Nominal ML-estimated bandgap of Ba<sub>6</sub>MoO<sub>8</sub>: 0.9 electronvolts
LaNiPS's ML-estimated Debye temperature is 331 kelvins.
KHoO<sub>2</sub> (RT): ML-estimated volume per atom = 16.2 Å³
ZrRh<sub>0.2</sub>Ga<sub>2.8</sub> (ML-estimated modulus of elasticity: 125 GPa)
ML-estimated thermal conductivity of Na<sub>2</sub>Zn<sub>3</sub>O<sub>4</sub> (Ibam, No. 72) at 300 K: 4.10 W/(m K)
The ML-estimated C12 exhibited by LuNi2B2O is 114 GPa.
The ML-estimated fundamental band gap of Ba<sub>3</sub>B<sub>1.69</sub>Sb<sub>0.31</sub>S<sub>6</sub> [P2<sub>1</sub>/c, No. 14] is 3.54 eV.
It is known that Rh<sub>0.7</sub>Os<sub>0.3</sub> has an ML-estimated elastic modulus E of 481 GPa.